Surrogate-model predictions

* zircon-type HfSiO4, K incorporated on the Hf sublattice neighboring Mo incorporated on the Hf sublattice (K_{Hf}–Mo_{Hf}): ML-predicted HSE (remark: shallow levels aren't counted) (−2/−3) charge transition level above the VBM 4.2 eV
* HfZrO4 in Pc, monoclinic, Al incorporated on the Zr sublattice neighboring Li incorporated on the Hf sublattice (Al_{Zr}–Li_{Hf}), alloy in an ordered configuration: estimated HSE (remark: shallow levels aren't counted) acceptor ionization energy (0/−1) 1.35 eV
* InGaZnO4 in P2/m, monoclinic, P incorporated on the In sublattice neighboring a vacancy on the In sublattice (P_{In}–V_{In}), alloy in an ordered configuration: ML-predicted HSE (remark: shallow levels aren't counted) (+2/0) charge transition level above the VBM 0.8 eV
* HfO2 in Pca2_1, orthorhombic, N incorporated on the O sublattice neighboring a vacancy on the O sublattice (N_{O}–V_{O}): surrogate HSE (remark: shallow levels aren't counted) (+7/+5) charge transition level above the VBM 0.78 eV
* AlAs, Zr incorporated on the Al sublattice neighboring a vacancy on the As sublattice (Zr_{Al}–V_{As}): ML-HSE (remark: shallow levels aren't counted) (+1/0) charge transition level above the VBM 0.81 eV
* wurtzite BeO in P63mc, In on Be's site next to a vacancy of Be: estimated HSE (remark: shallow levels aren't counted) (−1/−3) charge transition level above the VBM 8.49 eV
* wurtzite ZnO in P63mc, Cl on O's site next to interstitial Mn: ML-estimated HSE (remark: shallow levels aren't counted) (+4/+3) charge transition level above the VBM 0.19 eV
* wurtzite AlN in P63mc, Ti on Al's site next to interstitial Mn: estimated HSE (remark: shallow levels aren't counted) (+3/+2) charge transition level above the VBM 1.24 eV